Machine-learning estimates, not calculations

At the ML-r2SCAN+rVV10 level, CrB (111) with a NiSi (001) overlayer shows a work of separation of 3.72 J/m².